# A fitted model's guesses for materials that may not exist

Calculations on Mg2SO4 [P4122] with ML-r2SCAN+U (remark: without LO-TO splitting) yield a highest zone-center phonon of 954 cm-1.

Calculations on orthorhombic CaLu$_2$Ni$_2$Hg$_2$O$_7$ [P222] with ML-r2SCAN meta-GGA (remark: without LO-TO splitting) yield a highest zone-center phonon of 679 cm-1.

With ML-r2SCAN+rVV10, we obtain for CoHoNO10Ta2 [P-1, #2] (remark: without LO-TO splitting) a highest zone-center phonon of 1126 cm-1.

With ML-r2SCAN meta-GGA, we obtain for orthorhombic Cs$_4$Zn$_3$F$_{10}$ [Cmce] (remark: without LO-TO splitting) a highest zone-center phonon of 482 cm-1.

With ML-r2SCAN+rVV10, we obtain for rhombohedral YIn$_3$Te$_4$ [R$\bar{3}$m] (remark: without LO-TO splitting) a highest zone-center phonon of 173 cm-1.

With ML-r2SCAN+U, we obtain for C6FeLi3O12Rb [C2/c, #15] (remark: without LO-TO splitting) a highest zone-center phonon of 1722 cm-1.

Calculations on Cs2LiAlF6 [Fm-3m] with ML-r2SCAN meta-GGA (remark: without LO-TO splitting) yield a highest zone-center phonon of 560 cm-1.

Calculations on cubic Ca$_6$TiO$_8$ [Fm$\bar{3}$m] with ML-r2SCAN meta-GGA (remark: without LO-TO splitting) yield a highest zone-center phonon of 573 cm-1.

Calculations on CoTiW2S6 [P63/mcm] with ML-r2SCAN+rVV10 (remark: without LO-TO splitting) yield a highest zone-center phonon of 422 cm-1.

With ML-r2SCAN meta-GGA, we obtain for Sr3SnOSe4 [Pca21] (remark: without LO-TO splitting) a highest zone-center phonon of 459 cm-1.

Calculations on tetragonal C$_4$H$_6$FBr$_3$Na [I$\bar{4}$2d] with ML-r2SCAN+rVV10 (remark: without LO-TO splitting) yield a highest zone-center phonon of 3120 cm-1.

Calculations on monoclinic Ti$_2$In$_{21}$Si$_3$Rh$_3$Pb$_2$O$_{30}$ [C2/c] with ML-r2SCAN meta-GGA (remark: without LO-TO splitting) yield a highest zone-center phonon of 883 cm-1.

With ML-r2SCAN meta-GGA, we obtain for YZrZn4Fe [R3m] (remark: without LO-TO splitting) a highest zone-center phonon of 262 cm-1.

Calculations on monoclinic K$_2$SnCl$_3$F [Cc] with ML-r2SCAN meta-GGA (remark: without LO-TO splitting) yield a highest zone-center phonon of 366 cm-1.

With ML-r2SCAN meta-GGA, we obtain for orthorhombic CaGeAs$_2$ [P2$_1$2$_1$2] (remark: without LO-TO splitting) a highest zone-center phonon of 288 cm-1.

Calculations on tetragonal Cs$_2$HgPdF$_6$ [I4/mmm] with ML-r2SCAN+rVV10 (remark: without LO-TO splitting) yield a highest zone-center phonon of 537 cm-1.

With ML-r2SCAN meta-GGA, we obtain for CuMg(MoO4)2 [P21/c] (remark: without LO-TO splitting) a highest zone-center phonon of 968 cm-1.

With ML-r2SCAN+rVV10, we obtain for orthorhombic Sn$_4$PoSe$_3$ [Pmm2] (remark: without LO-TO splitting) a highest zone-center phonon of 147 cm-1.

Calculations on monoclinic Ba$_4$Al$_6$O$_{13}$ [C2] with ML-r2SCAN meta-GGA (remark: without LO-TO splitting) yield a highest zone-center phonon of 898 cm-1.

Calculations on monoclinic Y$_2$Se$_3$O$_{12}$ [C2] with ML-r2SCAN meta-GGA (remark: without LO-TO splitting) yield a highest zone-center phonon of 977 cm-1.

Calculations on BaTa2O6 [C2/m] with ML-HSE06 hybrid DFT (remark: without LO-TO splitting) yield a highest zone-center phonon of 846 cm-1.

With ML-r2SCAN meta-GGA, we obtain for hexagonal BaAlGe [P$\bar{6}$m2] (remark: without LO-TO splitting) a highest zone-center phonon of 346 cm-1.

Calculations on tetragonal ordered Mg$_{0.5}$Cd$_{0.5}$F$_2$ [I4$_1$/a] with ML-r2SCAN meta-GGA (remark: without LO-TO splitting) yield a highest zone-center phonon of 496 cm-1.

With ML-r2SCAN meta-GGA, we obtain for rhombohedral CaMgSn$_2$O$_6$ [R3] (remark: without LO-TO splitting) a highest zone-center phonon of 648 cm-1.

Calculations on BaSr2Mo3O12 [R-3] with ML-r2SCAN meta-GGA (remark: without LO-TO splitting) yield a highest zone-center phonon of 922 cm-1.

Calculations on orthorhombic HfGeWO$_6$ [Cmmm] with ML-r2SCAN meta-GGA (remark: without LO-TO splitting) yield a highest zone-center phonon of 823 cm-1.

Calculations on monoclinic La$_3$YBe$_3$In$_2$O$_{10}$ [P2$_1$] with ML-r2SCAN+rVV10 (remark: without LO-TO splitting) yield a highest zone-center phonon of 902 cm-1.

With ML-r2SCAN+rVV10, we obtain for monoclinic ordered Mg$_{0.8}$Hg$_{0.2}$S [C2/m] (remark: without LO-TO splitting) a highest zone-center phonon of 351 cm-1.

Calculations on trigonal Mg$_2$O [P$\bar{3}$m1] with ML-r2SCAN meta-GGA (remark: without LO-TO splitting) yield a highest zone-center phonon of 474 cm-1.

With ML-r2SCAN+rVV10, we obtain for CaBi2Te4 [P2/m] (remark: without LO-TO splitting) a highest zone-center phonon of 185 cm-1.

Calculations on MnSb2O4 [Pbcn] with ML-r2SCAN+U (remark: without LO-TO splitting) yield a highest zone-center phonon of 724 cm-1.

With ML-r2SCAN+U, we obtain for triclinic GaFeV$_2$O$_8$ [P$\bar{1}$] (remark: without LO-TO splitting) a highest zone-center phonon of 946 cm-1.